Surrogate-model predictions for known or invented materials (not first-principles results):

lutetium pyrosilicate (P4₁2₁2, tetragonal), (211)-oriented surface, from the bulk band edges
functional: ML-r2SCAN+rVV10
E_vac − E_CBM: 2.07 eV